Surrogate-model predictions for materials that may not exist (not simulated directly)

With ML-r2SCAN with HSE06 band edges, we obtain for a PdGe/BAs(001) stack (remark: this method failed a lab check) a barrier height ΦBn of 1.37 eV.
With ML-hybrid DFT (HSE06), we obtain for a (001) slab of Lu2S3 (lutetium sulfide) (Fddd, orthorhombic) (from the bulk band edges) an ionisation energy of 5.95 eV.
Calculations on Cr3Re3GeMo3C4 (P63mc) with ML-DFT (r2SCAN) yield a bulk resistivity at room temperature of 97 μΩ cm.
Calculations on Nd4MnOS6 (Ima2, orthorhombic) with ML-hybrid DFT (HSE06) (remark: 4f levels left out) yield an estimated bandgap energy of 2.59 eV.
Calculations on amorphous La0.62Nb0.28Ta0.1O1.88 with ML-r2SCAN with HSE06's shift (remark: a learned potential made the glass; this method failed a lab check) yield an estimated Tauc gap of 4.73 eV.
With ML-r2SCAN+U, we obtain for KNiFeF6 (P-31c, trigonal) an E_f of -2.65 eV per atom.
Calculations on Ti5CN3 (P1, triclinic) with ML-DFT (r2SCAN) yield an estimated bandgap energy of 0.00 eV.
Calculations on K5LiH8C11O17 (P-1, triclinic) with ML-hybrid DFT (HSE06) yield an estimated bandgap energy of 4.31 eV.
With ML-DFT (r2SCAN), we obtain for amorphous Ge19S53Se28 (remark: a learned potential made the glass) a static k value of 5.92.
With ML-r2SCAN+rVV10, we obtain for the CoAl(110)/BaWO4(001) interface (remark: this method failed a lab check) a work of interfacial separation per unit area of 0.68 J/m^2.
With ML-DFT (r2SCAN), we obtain for a neutral vacancy on the platinum sublattice in Ti4PtIn (C2/m, monoclinic) (under platinum-rich conditions) an energy of formation of 3.63 eV.
With ML-r2SCAN with HSE06 band edges, we obtain for Na on GaN(10-10) (remark: this method failed a lab check) a barrier height ΦBn of 0.99 eV.
Calculations on amorphous Y0.23Mo0.2Si0.43P0.14 (ρ = 2.835 g/cm³) with ML-r2SCAN+rVV10 (remark: a learned potential made the glass) yield an elastic modulus of 148 GPa.
Calculations on SrZr10Zn2 (Fmmm, orthorhombic) with ML-DFT (r2SCAN) yield a bulk modulus of 76 GPa.
With ML-r2SCAN with HSE06 band edges, we obtain for an YSe/CdTe(001) stack (remark: this method failed a lab check) a barrier height ΦBn of 0.28 eV.
With ML-RPBE, we obtain for a (100) slab of Pr7Fe3Tc7Ir13 (Pca21, orthorhombic) an adsorption energy of atomic carbon at the GGA-RPBE level of 1.41 eV.
Calculations on Gd8Te3Se9O48 (C2221, orthorhombic) with ML-r2SCAN+U, with HSE06's ε∞ yield a static dielectric constant of 8.3.
Calculations on LuNb on an a-HfO2 substrate with ML-DFT (r2SCAN) (remark: a learned potential made the glass) yield an unrelaxed interfacial separation energy per unit area of 3.68 J/m^2.
Calculations on cadmium vacancy hopping in CdTe (cadmium telluride) (F-43m, cubic) (ion charge: 2, path: the easiest) with ML-r2SCAN+rVV10 on a learned potential's paths yield a migration energy ΔEm of 0.92 eV.
With ML-r2SCAN+rVV10, we obtain for amorphous Ti0.55Pb0.45O1.55 (remark: a learned potential made the glass) an elastic modulus of 56 GPa.
With ML-r2SCAN+rVV10 with HSE06 band edges, we obtain for Cr(110) on Hf-ended SrHfO3(101) (orthorhombic perovskite structure) a barrier height ΦBn of 2.03 eV.
With ML-DFT (r2SCAN), we obtain for a (132) slab of Tb3Au3As8 (Cmcm, orthorhombic) a work function of 4.45 eV.
Calculations on K2ZnIn2Bi2As2 (R3m, rhombohedral) with ML-r2SCAN+rVV10 yield a shear modulus of 17.8 GPa.
Calculations on a vacancy on the calcium sublattice in Ca2GaGeP (P21/m, monoclinic) (at the chemical potential limit most favorable to the defect) with ML-r2SCAN+rVV10 with HSE06 band edges (remark: further charges may be stable) yield an E_form (EF at midgap) of 2.27 eV.
Calculations on an interstitial hydrogen atom in Al5Zn9Sb2As3S9 (P23, cubic) with an ML model of the study of a defect (r2SCAN+rVV10, against HSE06's band edges) (remark: further charges may be stable) yield an E_f(defect) at EF = (EV + EC)/2 for the most favorable chemical potentials of 1.53 eV.
Calculations on K and Rb on each other's sites in RbKMoS4 (P21/m) (charge: 0) with ML-DFT (r2SCAN) yield a close anti-site pair energy of 0.29 eV.
With ML-RPBE, we obtain for a (01-12) slab of Y5C3Si2 (R-3m, rhombohedral) an adsorption energy of atomic nitrogen at the GGA-RPBE level of -1.37 eV.
Calculations on WNb4Si8 (P63/mmc, hexagonal) with ML-hybrid DFT (HSE06) yield an estimated bandgap energy of 0.00 eV.
With ML-DFT (r2SCAN), we obtain for the In_Rh + Rh_In antisite pair in La3In12Te2Rh4 (P31m, trigonal) (charge: 0) a close anti-site pair energy of 1.38 eV.
Calculations on P-4m2 CdZnTe2(100) [zincblende (110)] on Immm Rb2PtS2(013) with ML-r2SCAN+rVV10 with HSE06 band edges yield a valence band offset Ev(CdZnTe2) − Ev(Rb2PtS2) of 0.10 eV.
Calculations on a (01-12) slab of AgSmTe2 (R-3m, rhombohedral) (from the bulk band edges) with ML-r2SCAN+rVV10 (remark: 4f levels left out) yield an ionisation energy of 5.32 eV.
With ML-r2SCAN+rVV10 with HSE06 band edges, we obtain for an antimony substitutional on germanium in GeSe2 (germanium diselenide) (I-42d, tetragonal) (at the chemical potential limit most favorable to the defect) (remark: further charges may be stable) an E_form (EF at midgap) of 1.00 eV.